Formula; Theory; Remark; Result
In₀.₃₁₂₅Ga₀.₆₈₇₅P/Zn₀.₆₈₇₅Cd₀.₃₁₂₅S, strained to Cd₀.₅₆₂₅Mg₀.₄₃₇₅S (001); ML-HSE06 + spin-orbit coupling; this method failed a lab check; conduction-band edge of Zn₀.₆₈₇₅Cd₀.₃₁₂₅S above that of In₀.₃₁₂₅Ga₀.₆₈₇₅P -0.19 eV
In₀.₅Ga₀.₅As₀.₅Sb₀.₅/Hg₀.₆₈₇₅Cd₀.₃₁₂₅S, strained to GaSb (110); ML-HSE06 + spin-orbit coupling; this method failed a lab check; conduction-band edge of Hg₀.₆₈₇₅Cd₀.₃₁₂₅S above that of In₀.₅Ga₀.₅As₀.₅Sb₀.₅ -0.66 eV
Al₀.₅Ga₀.₅As/Hg₀.₆₂₅Zn₀.₃₇₅Se, strained to GaAs (001); ML-HSE06 + spin-orbit coupling; this method failed a lab check; conduction-band edge of Hg₀.₆₂₅Zn₀.₃₇₅Se above that of Al₀.₅Ga₀.₅As -1.42 eV
In0.25Al0.5625Ga0.1875As/Si0.90625Sn0.09375 on GaAs(110); ML-HSE06 + spin-orbit coupling; this method failed a lab check; conduction-band edge of Si₀.₉₀₆₂₅Sn₀.₀₉₃₇₅ above that of In₀.₂₅Al₀.₅₆₂₅Ga₀.₁₈₇₅As -0.46 eV